1. amorphous As30Si7Se63: an ML model of a learned potential density 4.0 g/cm^3
2. RhTa2O6 (P42/mnm), at 300 K: ML-r2SCAN isotope-pure lattice thermal conductivity (LTC) 9 W/(m K)
3. lead hafnate/barium titanate interface on NaNbO3(001): an ML model of a dielectric-dependent hybrid + spin-orbit coupling (remark: this method failed a lab check) valence-band offset (PbHfO3 minus BaTiO3) 0.6 eV
4. LaHf2Ir2 (I4/mmm): ML-r2SCAN predicted band gap 0.0 eV
5. iridium(001)–corundum-type gallium oxide (0001) interface: ML-r²SCAN+rVV10 with HSE06 band edges n-type Schottky barrier height 1.9 eV
6. orthorhombic AlY3N (Cmcm, no. 63): ML-r2SCAN shear modulus G 57 GPa
7. monoclinic Cu2Ga2Cd2SiSb2Te5 (C2, no. 5), (100) surface: ML-r²SCAN+rVV10 ionization potential (IP) 4.8 eV
8. monoclinic Cd2Ge2AsP3 (C2, no. 5), Na at an interstitial site (Na_i), in the growth limit that most favours this defect: ML-r²SCAN with HSE06 band edges (remark: further charges may be stable) midgap formation energy 1.3 eV
9. BaSe (Fm-3m), La on Ba's site: ML-r²SCAN+rVV10 with HSE06 band edges (remark: further charges may be stable) (+/0) charge transition level above the VBM 2.8 eV
10. monoclinic Cu2Sr2TeO6I2 (P2_1/c, no. 14): ML-r2SCAN effective hole mass 2.4 m₀
11. orthorhombic BiBaO2F (C222, no. 21): ML-r2SCAN B0 42 GPa
12. AgMg(110)–TaN-terminated ε-TaN-type tantalum nitride (0001) interface: ML-r²SCAN+rVV10 (remark: this method failed a lab check) interface separation energy 2.1 J/m²